Rough figures, taken from calculations and perturbed at random.

Going by approximate HSE06, the top of the highest hop in which the guest moves for diffusion of the F_O-V_O complex in monoclinic hafnium oxide (P2₁/c, 1+ charge state) should be 1.91 eV.
The approximate HSE06 value of the top of the highest hop in which the guest moves for Si migration by the vacancy mechanism in AlAs (F-43m, zinc-blende, on Al's site, paired with a vacancy of Al, charge -2) is about 2.5 eV.
Turning to diffusion of the Sn_Si-V_Si complex in 4H-silicon carbide (P6₃mc, neutral charge state, unpaired electrons: 2), the approximate HSE06 top of the highest hop in which the guest moves amounts to about 5.07 eV.
For S migration by the vacancy mechanism in SnO (P4/nmm, tetragonal, on O's site, paired with a vacancy of O, charge +2), the top of the highest hop in which the guest moves at the approximate r2SCAN level of theory is about 0.23 eV.
The entry for diffusion of the Ca_Zn-V_Zn complex in wurtzite zinc oxide (P6₃mc, 2- charge state) records the approximate HSE06 top of the highest hop in which the guest moves as 0.28 eV.
For the top of the highest hop in which the guest moves of diffusion of the Cl_O-V_O complex in tetragonal strontium titanate (I4/mcm, 3+ charge state) (remark: The guest and the vacancy have formal charges of one sign, so they may repel, and be kept together only by the definition), approximate r2SCAN yields about 0.35 eV.
With the approximate HSE06 functional, the top of the highest hop in which the guest moves for diffusion of the N_O-V_O complex in zircon-type ZrSiO₄ (I4₁/amd, 1- charge state) (remark: At the highest saddle the closed shell isn't the lowest electronic state) works out to 3.23 eV.
In approximate r2SCAN, the top of the highest hop in which the guest moves associated with Te migration by the vacancy mechanism in Si (Fd-3m, diamond-cubic, on Si's site, paired with a vacancy of Si, charge 0, unpaired electrons: 2) (remark: If the spin changes on the way, to 0 unpaired electrons, the barrier in r2SCAN could be as low as 1.95 eV; If the spin changes on the way, to 0 unpaired electrons, the barrier in HSE06 could be as low as 1.97 eV) is 0.6 eV.
For diffusion of the N_Si-V_Si complex in 3C-silicon carbide (F-43m, 1- charge state, unpaired electrons: 2), the approximate r2SCAN top of the highest hop in which the guest moves is about 5.95 eV.
Based on approximate r2SCAN, the top of the highest hop in which the guest moves for As migration by the vacancy mechanism in ZrN (Fm-3m, rock-salt, on N's site, paired with a vacancy of N) is estimated at 3.61 eV.
Result for diffusion of the O_Si-V_Si complex in 3C-silicon carbide (F-43m, neutral charge state, unpaired electrons: 2) (remark: The search reached its limit of time before it had tried every likely hop, so a lower path is likelier than usual; In r2SCAN the search met a form with two or more host atoms on other elements' sites, 4.7 eV under the path's top; The r2SCAN search in 128 sites also met a path whose top is at only about 6.1 eV; If the spin changes on the way, to 0 unpaired electrons, the barrier in r2SCAN could be as low as 4.90 eV, or lower if opposite spins part; If the spin changes on the way, to 0 unpaired electrons, the barrier in HSE06 could be as low as 5.23 eV, or lower if opposite spins part; In r2SCAN, in the smaller cell, this record's own spin lies at only 5.03 eV at the highest saddle of the path with 0 unpaired electrons), approximate HSE06 level, top of the highest hop in which the guest moves: about 7.0 eV.
Entry for B migration by the vacancy mechanism in La2O3 (P-3m1, hexagonal, on La's site, paired with a vacancy of La, charge -3): approximate HSE06 top of the highest hop in which the guest moves = 1.4 eV.
[approximate r2SCAN] The top of the highest hop in which the guest moves for diffusion of the Ge_B-V_B complex in zinc-blende boron arsenide (F-43m, 2- charge state) is about 1.90 eV.
The value we adopt for the approximate r2SCAN top of the highest hop in which the guest moves of Sn migration by the vacancy mechanism in AlAs (F-43m, zinc-blende, on Al's site, paired with a vacancy of Al, charge -2) is 1.63 eV.
